Formula & Space group & System & Theory & Workfunction [eV] \\
\hline
(20-1)-oriented Er2FeSi2 surface & C2/m & - & ML-r2SCAN & 2.81 \\
SnIn$_3$ & Pm-3m & (111) face & ML-r2SCAN+rVV10 & 4.02 \\
Hf$_2$C & P4$_2$/mnm & (001) face & ML-r2SCAN & 3.47 \\
Y$_6$IO$_{12}$ & R-3 & (0001) face & ML-r2SCAN & 4.52 \\